A fitted model's guesses for materials that may not exist (not calculations):

Within ML-r2SCAN+rVV10, monolayer MoSe2 on Ti(0001) is found to have an unrelaxed separation energy per unit area of 1.97 J/m².
A neutral missing O atom (V_O) in Ga17O21N3 (P1) (oxygen chemical potential at its upper limit) was studied in ML-r2SCAN, where its defect formation enthalpy ΔHf equals 4.38 eV.
Within ML-r2SCAN, a neutral missing Ga atom (V_Ga) in CuGaO2 (R-3m) (gallium chemical potential at its upper limit) is found to have a defect formation enthalpy ΔHf of 5.81 eV.
Within ML-r2SCAN+rVV10, a NaF (100) [Fm-3m]/La2O3 (0001) [P-3m1] junction (remark: this method failed a lab check) is found to have a work of separation W_sep of 0.48 J/m².